Approximate values from a learned model for real and hypothetical materials:

1. Ga2Zr2O7/4H-SiC stack: ML-r²SCAN with hybrid band edges (remark: a learned potential made the glass; this method failed a lab check) electron barrier 0.22 eV
2. Tl2V8Ga3BRh6(211) surface (Fm-3m): ML-PBEsol work function 4.24 eV
3. lithium orthogermanate (Li4GeO4) (Cmcm), Cl_O: ML-HSE06 (remark: further charges may be stable) transition level above valence band (0/-1) 4.74 eV
4. Y5AsPd5S3 (Pc): ML-HSE06 estimated band gap 0.00 eV
5. cubic YH2(111) deposited on hexagonal GaN(0001)A: ML-r²SCAN+rVV10 with HSE06 band edges (remark: this method failed a lab check) electron barrier 1.02 eV
6. BaBi2O6(010) surface (Fddd), from the bulk band edges: ML-HSE06 ionization energy 7.74 eV
7. indium monoantimonide (InSb) (F-43m), (110)-oriented surface: an ML model of the study of adsorption in HSE06 (starting from r²SCAN's structures) adsorption energy of O by HSE06 1.38 eV
8. Sc5Ge2Sb2 (Cmce): ML-r²SCAN+rVV10 shear modulus 45.9 GPa